amorphous C40Sr30N30 at 2.801 g/cm³ / ML-r²SCAN+rVV10 (remark: a learned potential made the glass) / Young's modulus: 121 GPa